Within ML-r2SCAN meta-GGA, a dilute solid solution of zirconium in tetragonal In in No. 141 is found to have an impurity solution energy relative to its pure element of -0.4 eV. Within ML-r2SCAN meta-GGA, Sn10Hg in I-43m (temperature: 300) is found to have a mean κ_lat at 300 K with no phonon–isotope scattering (r2SCAN phonon BTE) of 2.0 W/mK. amorphous Si83B17 oxynitride with 25% N was studied in ML-r2SCAN meta-GGA (remark: a learned potential made the glass), where its static relative permittivity equals 4.6. monoclinic Sr11Cd8Sb12P8 in No. 15 (temperature: 300) was studied in ML-r2SCAN+rVV10, where its mean κ_lat at 300 K with no phonon–isotope scattering (r2SCAN phonon BTE) equals 1.2 W/mK.